# Surrogate-model predictions for real and hypothetical materials (not calculations)

According to an ML model of a dielectric-dependent hybrid+SOC, a PbHfxSn1−xO3 (x = 0.75)/Ca0.5Pb0.5Sn0.5Ti0.5O3 heterostructure (substrate: Ba0.5Pb0.5Sn0.5Ti0.5O3(001)) (remark: this method failed a lab check) has a hole barrier from the first layer into the second of -0.30 eV.
At the ML model of a dielectric-dependent hybrid+SOC level, a BiScO3/SrSnO3 heterostructure (substrate: BaSnO3(001)) (remark: this method failed a lab check) shows a hole barrier from the first layer into the second of 1.20 eV.
At the ML model of a dielectric-dependent hybrid+SOC level, a LaAlxSc1−xO3 (x = 0.5)/BaTiO3 heterostructure (substrate: LaScO3(001)) (remark: this method failed a lab check) shows a hole barrier from the first layer into the second of -0.34 eV.
At the ML model of a dielectric-dependent hybrid+SOC level, a KxNa1−xNbO3 (x = 0.5)/NaSbO3 heterostructure (substrate: Sr0.5Pb0.5Zr0.25Sn0.75O3(001)) (remark: this method failed a lab check) shows a hole barrier from the first layer into the second of 0.64 eV.
At the ML model of a dielectric-dependent hybrid+SOC level, a LaxBi1−xScO3 (x = 0.5)/PbTiO3 heterostructure (substrate: SrTiO3(001)) (remark: this method failed a lab check) shows a hole barrier from the first layer into the second of -0.14 eV.
At the ML model of a dielectric-dependent hybrid+SOC level, a SrHfxSn1−xO3 (x = 0.25)/PbSnO3 heterostructure (substrate: BaZr0.75Sn0.25O3(001)) (remark: this method failed a lab check) shows a hole barrier from the first layer into the second of -0.95 eV.
At the ML model of a dielectric-dependent hybrid+SOC level, an AgSbO3/La0.5Bi0.5Al0.5Ga0.5O3 heterostructure (substrate: Ba0.5Sr0.5TiO3(001)) (remark: this method failed a lab check) shows a hole barrier from the first layer into the second of 0.15 eV.
According to an ML model of a dielectric-dependent hybrid+SOC, a LaxBi1−xGaO3 (x = 0.5)/KTaO3 heterostructure (substrate: SrHf0.25Ti0.75O3(001)) (remark: this method failed a lab check) has a hole barrier from the first layer into the second of 0.76 eV.
According to an ML model of a dielectric-dependent hybrid+SOC, β-Al0.75Ga1.25O3/β-In0.25Ga1.75O3 on β-Al0.75In0.25GaO3(−201) (remark: this method failed a lab check) has a hole barrier from the first layer into the second of -0.24 eV.
According to an ML model of a dielectric-dependent hybrid+SOC, PbZrO3/BaSn0.25Ge0.75O3 on PrScO3(001) (remark: this method failed a lab check) has a hole barrier from the first layer into the second of 0.82 eV.
At the ML model of a dielectric-dependent hybrid+SOC level, BiInO3/Ba0.5Sr0.5GeO3 on PbSn0.5Ti0.5O3(001) (remark: this method failed a lab check) shows a hole barrier from the first layer into the second of 0.59 eV.
At the ML model of a dielectric-dependent hybrid+SOC level, a β-(AlxGa1−x)2O3 (x = 0.75)/β-Al0.25In0.25Ga1.5O3 heterostructure (substrate: β-Al0.25In0.25Ga1.5O3(−201)) (remark: this method failed a lab check) shows a hole barrier from the first layer into the second of -0.42 eV.